{"compound": "hexagonal LaAu₂Ge(0001)", "space_group": "P6₃/mmc", "method": "ML-r2SCAN meta-GGA", "γ_surf [J m⁻²]": 1.01}
{"compound": "orthorhombic Ho₂Cl₂Bi", "space_group": "Immm", "method": "ML-r2SCAN meta-GGA", "bulk modulus K [GPa]": 41.0}
{"compound": "orthorhombic Zn₄SiN₄", "space_group": "Cmcm", "method": "ML-r²SCANh", "static relative permittivity": 17.0}
{"compound": "MnP2F8", "space_group": "P21/c", "method": "ML-r²SCAN+U", "remark": "without LO-TO splitting", "top zone-centre optical mode [cm⁻¹]": 901}
{"compound": "SrTaF7", "space_group": "P21/m", "system": "neutral F vacancy, F-rich", "method": "ML-r2SCAN meta-GGA", "E_form [eV]": 5.81}
{"compound": "Mg2VO4", "space_group": "P4122", "system": "Li on Mg's site", "method": "ML-HSE06 hybrid DFT", "remark": "further charges may be stable", "(−1/0) thermodynamic transition level above the valence band edge [eV]": 0.75}
{"compound": "MgO-Al₂O₃ glass (29.9 mol% Al₂O₃, balance MgO)", "method": "ML-r2SCAN meta-GGA", "remark": "a learned potential made the glass", "formation energy [eV per atom]": -2.95}
{"compound": "Zn (0001) on an AlF₃ (01−12) substrate", "method": "ML-r²SCAN+rVV10 with HSE06 band edges", "barrier height Φ_Bn [eV]": 1.48}